Machine-learning estimates, not calculations

When O on Si's site next to a vacancy of O in alpha-quartz SiO2 (space group P3221) is calculated with ML-predicted hybrid DFT (HSE06), the E$_{b}$ (positive if bound) for E$_{F}$ at the CBM is 2.1 eV.
We ran ML-predicted hybrid DFT (HSE06) on the Se$_{O}$-C$_{Mg}$ complex in MgO (magnesium oxide) and found that its E$_{b}$ (positive if bound) for E$_{F}$ at the CBM is 2.07 eV.
We ran surrogate hybrid DFT (HSE06) on the K$_{Ga}$-Ag$_{Ga}$ complex in GaN (gallium nitride) (remark: shallow levels aren't counted) and found that its trap level E$_{t}$ − E$_{v}$ (3-/4-) is 2.7 eV.
When the Re$_{Hf}$-N$_{O}$ complex in HfO$_{2}$ (hafnium oxide) (space group Pca2$_{1}$) is calculated with ML-predicted hybrid DFT (HSE06), the E$_{b}$ (positive if bound) for N$_{O}$ (q = -1) + Re$_{Hf}$ (q = -5) ⇌ (N$_{O}$-Re$_{Hf}$) (q = -6) is -0.77 eV.
When Zn interstitial migration in β-silicon nitride (space group P6$_{3}$/m) (q = 0) is calculated with ML-predicted DFT (r2SCAN), the migration barrier is 0.12 eV.
When C on N's site next to Na on Si's site in Si2N2O (space group Cmc21) is calculated with ML-estimated hybrid DFT (HSE06) (remark: shallow levels aren't counted), the trap level E$_{t}$ − E$_{v}$ (-/2-) is 2.66 eV.
When Al on Ti's site next to Lu on Sr's site in tetragonal SrTiO3 (space group I4/mcm) is calculated with ML-predicted hybrid DFT (HSE06), the E$_{b}$ (positive if bound) for neutral pair from neutral constituents is 2.97 eV.
When Fe on Al's site next to Hf on Al's site in wurtzite AlN (space group P63mc) is calculated with surrogate hybrid DFT (HSE06), the E$_{b}$ (positive if bound) for E$_{F}$ at the VBM is -0.32 eV.